Estimated by a model fitted to DFT

Crystal & System & Functional & Remark & Result \\
\hline
alpha-quartz SiO2 & chromium at an interstitial site adjacent to hafnium replacing silicon & surrogate DFT-HSE06 & shallow levels aren't counted & (2+/+) thermodynamic transition level below the conduction band edge 5.39 eV \\
c-Si & nickel at an interstitial site adjacent to substitutional platinum & ML-DFT-HSE06 & - & binding energy of the complex (Pt_Si^{0} + Ni_i^{0} ⇌ (Pt_Si-Ni_i)^{0}, positive if bound) 0.53 eV \\